Estimated by a model fitted to DFT

a film of cubic TmAu (110) on tetragonal Y₂BiO₂ (101) was studied in ML-predicted r2SCAN+rVV10, where its work of separation equals 1.65 J/m². a film of orthorhombic CaAg (001) on orthorhombic HfSi₂ (010) was studied in ML-predicted r2SCAN+rVV10, where its work of separation equals 2.06 J/m².